Estimated by a model fitted to DFT

Q: What does ML-r²SCAN+rVV10 give for P21/m TaSe3(001) on Pcca BiGaO3(010) (remark: this method failed a lab check: work of separation)?
A: The work of separation (WoS) is 0.32 J m-2.

Task: estimate the ML-r²SCAN+rVV10 result for P4_2/mnm MoO2(001) deposited on Pnma Mg2SiO4(010) (remark: this method failed a lab check: work of separation).
Answer: work of separation (WoS) 2.13 J m-2

Q: What does ML-r²SCAN+rVV10 give for Cmcm VB(010) deposited on I-42d CuGaS2(110) (remark: this method failed a lab check: work of separation)?
A: The work of separation (WoS) is 2.6 J m-2.

Task: estimate the ML-r²SCAN+rVV10 result for Fm-3m VN(100) deposited on Fm-3m TiC(100).
Answer: work of separation (WoS) 1.43 J m-2

Task: estimate the ML-r²SCAN+rVV10 result for P-3m1 MgI2(0001) deposited on P6_3/mmc K3Sb(10-10).
Answer: work of separation (WoS) 0.16 J m-2

Task: estimate the ML-r²SCAN+rVV10 result for Fm-3m Ni(111) deposited on I4/mmm In(001).
Answer: work of separation (WoS) 2.47 J m-2

Task: estimate the ML-r²SCAN+rVV10 result for P6/mmm NbB2(10-11) on F-43m YNiSb(100) (remark: this method failed a lab check: work of separation).
Answer: work of separation (WoS) 2.41 J m-2

Task: estimate the ML-r²SCAN+rVV10 result for I4/mcm CoSn2(110) deposited on Cmcm ZrGe2(010).
Answer: work of separation (WoS) 1.98 J m-2

Task: estimate the ML-r²SCAN+rVV10 result for Im-3m Mo(110) deposited on P6_3/mmc MnAs(10-10).
Answer: work of separation (WoS) 2.91 J m-2

Task: estimate the ML-r²SCAN+rVV10 result for C2/m Nb2Se(001) deposited on Fd-3m MgCu2(100).
Answer: work of separation (WoS) 1.47 J m-2

Task: estimate the ML-r²SCAN+rVV10 result for Cmcm NbB(001) deposited on P6_3/mmc LaSeF(0001) (remark: this method failed a lab check: work of separation).
Answer: work of separation (WoS) 1.52 J m-2

Task: estimate the ML-r²SCAN+rVV10 result for P-3m1 Ba3MgNb2O9(11-20) deposited on Fd-3m ZnAl2S4(110).
Answer: work of separation (WoS) 1.13 J m-2

Task: estimate the ML-r²SCAN+rVV10 result for R-3m RbNdO2(0001) deposited on R-3m LaCuO2(11-20).
Answer: work of separation (WoS) 0.41 J m-2

Task: estimate the ML-r²SCAN+rVV10 result for Fm-3m Pt(100) deposited on Pmn2_1 AgCd2GaS4(010) (remark: this method failed a lab check: work of separation).
Answer: work of separation (WoS) 1.9 J m-2

Q: What does ML-r²SCAN+rVV10 give for Pm-3m SrMg(110) on Fm-3m ScB12(110)?
A: The work of separation (WoS) is 2.72 J m-2.

Q: What does ML-r²SCAN+rVV10 give for Cmc2_1 Cs2Se3(010) deposited on P2_1/c NdS2(100)?
A: The work of separation (WoS) is 0.45 J m-2.

Task: estimate the ML-r²SCAN+rVV10 result for F-43m SiGe(110) deposited on Cc Cu2SiSe3(010).
Answer: work of separation (WoS) 1.92 J m-2

Task: estimate the ML-r²SCAN+rVV10 result for P42/mnm RuO2(101) on F-43m BP(110) (remark: this method failed a lab check: work of separation).
Answer: work of separation (WoS) 3.19 J m-2

Task: estimate the ML-r²SCAN+rVV10 result for P4/mmm TiAl(101) deposited on Cm AlGa3N4(010) [wurtzite (11-20)] (remark: this method failed a lab check: work of separation).
Answer: work of separation (WoS) 2.64 J m-2

Task: estimate the ML-r²SCAN+rVV10 result for R-3m HgIn(10-14) deposited on P-6m2 WC(10-11).
Answer: work of separation (WoS) 2.31 J m-2

Q: What does ML-r²SCAN+rVV10 give for Fm-3m Au(111) deposited on R-3c GaF3(01-12) (remark: this method failed a lab check: work of separation)?
A: The work of separation (WoS) is 0.46 J m-2.

Q: What does ML-r²SCAN+rVV10 give for the NiAl(110)–InTaO4(010) interface (remark: this method failed a lab check: a work of adhesion's change between two substrates)?
A: The interfacial cleavage energy is 1.86 J m-2.

Q: What does ML-r²SCAN+rVV10 give for Fm-3m Pb(100) on I-42m Cu2HgSiTe4(103) (remark: this method failed a lab check: work of separation)?
A: The work of separation (WoS) is 0.64 J m-2.

Task: estimate the ML-r²SCAN+rVV10 result for P4/nmm HfSiS(001) deposited on P6_3/mmc Be(10-11).
Answer: work of separation (WoS) 0.55 J m-2

Task: estimate the ML-r²SCAN+rVV10 result for Fm-3m ThO2(111) deposited on R3m InSe(0001).
Answer: work of separation (WoS) 0.5 J m-2

Q: What does ML-r²SCAN+rVV10 give for Fm-3m CoSi2(111) deposited on Pm-3m PdCu3(110)?
A: The work of separation (WoS) is 3.44 J m-2.

Q: What does ML-r²SCAN+rVV10 give for P-421c Pd4Se(100) on F-43m CuBr(110) (remark: this method failed a lab check: work of separation)?
A: The work of separation (WoS) is 1.5 J m-2.

Q: What does ML-r²SCAN+rVV10 give for Immm Na2PtO2(011) deposited on P4/nmm Ba2OTe(001)?
A: The work of separation (WoS) is 0.69 J m-2.

Q: What does ML-r²SCAN+rVV10 give for P2_1/m MoTe2(001) deposited on P2_1/m TiS3(10-1) (remark: this method failed a lab check: work of separation)?
A: The work of separation (WoS) is 0.32 J m-2.

Task: estimate the ML-r²SCAN+rVV10 result for R-3m CdCl2(0001) on C2/c BiO2(111).
Answer: work of separation (WoS) 0.28 J m-2

Task: estimate the ML-r²SCAN+rVV10 result for Pnma Ni2Si(100) deposited on Pnma YF3(101) (remark: this method failed a lab check: work of separation).
Answer: work of separation (WoS) 0.61 J m-2

Q: What does ML-r²SCAN+rVV10 give for I-4 ZnAl2Se4(001) on Pnma CaSnO3(010)?
A: The work of separation (WoS) is 1.64 J m-2.